Compound, Symmetry, System, Method, Remark, Result
trigonal ordered Ba1.5Sr0.5PN3, P-3m1, "neutral N vacancy, N-rich regime", ML-r2SCAN meta-GGA, -, formation energy 1.92 eV
tetragonal GaPdTa, I4mm, -, ML-HSE06 hybrid DFT, -, estimated band gap 0.00 eV
monoclinic AgScC2O6, C2/c, -, ML-r2SCAN meta-GGA, without LO-TO splitting, highest zone-center phonon frequency 1540 cm⁻¹
orthorhombic YAsO3, Pnma, "neutral O vacancy, O-rich regime", ML-HSE06 hybrid DFT, -, formation energy 4.19 eV
amorphous SiO2/HfO2 with an oxide layer of 75% Mo and 25% Sn, -, -, ML-r2SCAN meta-GGA, a learned potential made the glass; this method failed a lab check; the HfO2 is largely crystalline, threshold shift -0.230 V
triclinic BiAg2BeNa2F9, P-1, -, ML-r2SCAN+U and HSE06, -, electronic permittivity 2.41
(2-10)-oriented triclinic AlNi2Na5F12 surface, P-1, -, ML-r2SCAN meta-GGA, -, surface energy 0.57 J/m²
La4Hf3MnP8Ru4, I-4m2, -, ML-r2SCAN meta-GGA, -, estimated band gap 0.00 eV
Y3Ga, Immm, -, ML-r2SCAN meta-GGA, -, plasma frequency 2.91 eV
orthorhombic GeSi2S6, Amm2, -, ML-r2SCAN meta-GGA, -, bulk modulus 22.4 GPa
monoclinic Sn3IrRu3, C2/m, -, ML-HSE06 hybrid DFT, -, estimated band gap 0.00 eV
ML SnS on a Fe(110) electrode, -, -, ML-r2SCAN+rVV10 with HSE06 band edges, this method failed a lab check, electron barrier 0.95 eV